Calculated results with some random noise added

Crystal  Symmetry  System  Method  Remark  Result
θ-Al2O3  -  Ga substituting for Al paired with substitutional Mg on the Al sublattice  approximate HSE06  -  +1/0 ionization level above the VBM 0.81 eV
4H-SiC  P63mc  V_Si-O_i complex  approximate HSE06  v_Si–O_i(-2) can rearrange into a lower defect; v_Si–O_i can rearrange into a lower defect  (-1/-2) level measured from the valence band maximum 2.74 eV
HfZrO4  Pc  complex of Sr at a Hf site and Ta at a Hf site, an ordered alloy  approximate HSE06  the host may rearrange around Sr_Hf–Ta_Hf(+1)  +1/-1 level, VBM-referenced 1.27 eV
C-type Sc2O3  -  nearest-neighbor pair of Zr substituting for Sc and a N_O substitution  approximate HSE06  -  transition level above valence band (+3/+2) 1.79 eV
diamond  -  Mg on the C sublattice next to one Sn atom in place of a host C atom  approximate HSE06  -  +2/+1 charge-state transition energy above the VBM 0.43 eV
Si2N2O  Cmc21  vacancy on the O sublattice and a vacant O site side by side  approximate HSE06  -  transition level for -1/-2 relative to the VBM 5.98 eV
rhombohedral LaAlO3  R-3c  F on O's site next to Mg on Al's site  approximate HSE06  -  transition level above valence band (+2/+1) 0.57 eV
wurtzite GaN  P63mc  Cd in place of one Ga atom next to a vacant N site  approximate HSE06  -  position of the +2/0 level above the VBM 0.17 eV
diamond cubic Si  Fd-3m  Mn interstitial  approximate HSE06  -  location of ε(+1/0) above the valence band edge 1.25 eV
monoclinic ZrO2  -  C substituting for O paired with Hf occupying one Zr site at nearest-neighbour distance  approximate HSE06  -  energy of the +1/-2 transition above the valence band top 2.93 eV
CuAu-I ordered InGaAs2  P-4m2  missing gallium atom beside substitutional zinc on the gallium sublattice, an ordered alloy  approximate HSE06  Zn_Ga–v_Ga(-2) is lower with its parts further apart; the host may rearrange around Zn_Ga–v_Ga(-2); Zn_Ga–v_Ga can rearrange into a lower defect; at or just beyond a band edge in HSE06  transition level above valence band (-2/-3) 0.58 eV
polar orthorhombic HfO2  -  V_Hf-H_i complex  approximate HSE06  the host may rearrange around v_Hf–H_i(+1); the host may rearrange around v_Hf–H_i(0)  transition level above valence band (+1/0) 1.32 eV